Surrogate-model predictions for known or invented materials.

We ran ML-r²SCAN on monoclinic GaGe4Nb5SiV5 [Pm] and found that its direction-averaged coefficient of linear thermal expansion (CLTE) at 300 K is 7.6 ×10⁻⁶ K⁻¹.

When hexagonal CMo2Si3Ti3 [P63/mcm] is calculated with ML-r²SCAN, the ΔEf is -0.75 eV per atom.

We ran ML-r²SCAN+rVV10 on Sb3O2S2 [C2/m] and found that its shear modulus of elasticity is 15.8 GPa.

When a substitutional O impurity at the Se site in trigonal MoSSe [P-3m1] (in the growth that favours it most) is calculated with ML-r²SCAN+rVV10 with HSE06 band edges (remark: further charges may be stable), the defect formation enthalpy with the Fermi energy at midgap is 0.54 eV.

We ran ML-HSE06 on a vanadium-on-Sc antisite defect in monoclinic O4ScV [C2/c] (remark: further charges may be stable) and found that its (+/0) donor level above the valence band is 2.04 eV.

We ran ML-r²SCAN+rVV10 on monoclinic As14BiGa3O27 [Pm] and found that its me* is 1.56 m_e.

When a substitutional Cl impurity at the O site in orthorhombic Ca2O3Zn [Cmc21] (in the growth that favours it most) is calculated with ML-r²SCAN with HSE06 band edges (remark: further charges may be stable), the defect formation enthalpy with the Fermi energy at midgap is 0.29 eV.

When a-Si0.42Zn0.26La0.25Ti0.07O1.615 is calculated with ML-r²SCAN+rVV10 (remark: a learned potential made the glass), the volumetric mass density is 4.38 g cm⁻³.

We ran ML-r²SCAN+U on K4Cu3MgF12 [Cmmm] (remark: without LO-TO splitting) and found that its ω_max(Γ) is 556 cm-1.

When a (011)-oriented surface of monoclinic CMg6Pt2 [P21/c] is calculated with ML-r²SCAN, the vacuum work function is 3.57 eV.

When the (011) surface of Li5MgAsTe2 [Imm2] is calculated with ML-r²SCAN+rVV10, the surface energy γ is 0.47 J m-2.

We ran an ML model of a learned potential on amorphous silicon yttrium strontium oxide (Y/(Si+Y+Sr) = 0.16, Sr/(Si+Y+Sr) = 0.12) and found that its volumetric mass density is 2.96 g cm⁻³.